Estimates, from a fitted model

# ML-estimated total thermal conductivity [W/(m K)]; ML-estimated characteristic Debye temperature [K]; ML-estimated rigidity modulus [GPa]
K₂Gd₂SiMo₄O₁₈ | 2.3 322 26
H2ZrTeO6 | 4.0 513 64
Ge₁.₅₉Bi₁.₇₉Sb₀.₁₅Te₅ | 0.59 162 17
Te₃₄Se₁₁ | 1.4 153 15
KLu(WS4)2 | 1.7 175 11
Ca₄YB₃S₁₀ | 1.4 340 24
CsTb₃Ag₂I₃Br₉ | 0.30 119 7.6
CaFe₂Si₃O₁₀ | 4.6 610 64